# Machine-learning estimates

We ran ML-HSE06 on the point defect Mn_{Ga} in Cu2 Ga2 S3 Te1 in C2, #5 (remark: further charges may be stable) and found that its (0/-) CTL above the VBM is 0.17 eV. We ran ML-DD-RSH-CAM on the point defect Al_{Hf} in HfO2 (hafnium oxide) in P21/c, #14 (remark: further charges may be stable) and found that its (0/-) CTL above the VBM is 1.82 eV. When the point defect Li_{Be} in As1 Be1 P1 Si1 in I212121, #24 is calculated with ML-r2SCAN with HSE06 band edges (remark: further charges may be stable), the (0/-) CTL above the VBM is 0.06 eV. We ran ML-HSE06 on the point defect Li_{Zr} in Cs1 Li1 Se3 Zr1 in P21/m, #11 (remark: further charges may be stable) and found that its (0/-) CTL above the VBM is 0.56 eV. When the point defect Te_{S} in Ag2 Ga2 S1 Se3 in C2, #5 is calculated with ML-r2SCAN with HSE06 band edges (remark: further charges may be stable), the (0/-) CTL above the VBM is 1.97 eV. We ran ML-HSE06 on the point defect Fe_{Ga} in Ga2 P4 Sr3 in C2/c, #15 (remark: further charges may be stable) and found that its (0/-) CTL above the VBM is 0.63 eV. We ran ML-HSE06 on the point defect H_{i} in Cu1 S7 Sn1 Y3 in P63, #173 (remark: further charges may be stable) and found that its (0/-) CTL above the VBM is 1.65 eV. We ran ML-HSE06 on the point defect Y_{Zr} in K2 Po4 Rb2 Zr1 in P21/c, #14 (remark: further charges may be stable) and found that its (0/-) CTL above the VBM is 0.63 eV. When Be on B's site in Ba2Sr4Ca3B3As9 in P-1 is calculated with ML-HSE06 (remark: further charges may be stable), the (0/-) CTL above the VBM is 0.08 eV. When Mn on Bi's site in Y12Bi3PaO28 in C2/m is calculated with ML-r2SCAN with HSE06 band edges (remark: further charges may be stable), the (0/-) CTL above the VBM is 1.42 eV. We ran ML-r2SCAN+rVV10 with HSE06 band edges on the point defect C_{P} in In2 P4 Sr3 in Pnnm, #58 (remark: further charges may be stable) and found that its (0/-) CTL above the VBM is 0.38 eV. We ran ML-DD-RSH-CAM on Al on Ti's site in TiO2 in C2/m (remark: further charges may be stable) and found that its (0/-) CTL above the VBM is 2.02 eV.